| Formula | Space group | Case | Method | Result |
|---|---|---|---|---|
| NbAlB | Cmcm, No. 63 | (0 1 0)-oriented surface | an ML model of the study of adsorption in HSE06+D4 (starting from r2SCAN's structures) | HSE06-D4 adsorption energy of CH3 -0.16 eV |
| Mg2NiGa3 | C2/m, No. 12 | (2 0 -1)-oriented surface | an ML model of the study of adsorption in HSE06+D4 (starting from r2SCAN's structures) | HSE06-D4 Ead of H -0.21 eV |
| Ca2IrSn2 | C2/m, No. 12 | (3 1 -1)-oriented surface | ML-r2SCAN | adsorption energy E_ads of H at the r2SCAN level -0.66 eV |
| Ti2TaC | P6_3/mmc, No. 194 | (0001)-oriented surface | ML-r2SCAN | adsorption energy E_ads of H at the r2SCAN level -1.46 eV |
| Y14Sb11As4 | P-6m2, No. 187 | (10-13)-oriented surface | an ML model of the study of adsorption in HSE06+D4 (starting from r2SCAN's structures) | HSE06-D4 Ead of C 3.17 eV |
| TiHf3B3 | Pmma, No. 51 | (1 1 2)-oriented surface | an ML model of the study of adsorption in HSE06 (starting from r2SCAN+rVV10's structures) | Ead of S using HSE06 -3.78 eV |
| Hf4Fe3CoGe4 | Pnma, No. 62 | (1 0 1)-oriented surface | ML-RPBE | RPBE adsorption energy of C 1.38 eV |
| Y3Mg | Immm | (112) surface | ML-RPBE | RPBE adsorption energy of N -2.61 eV |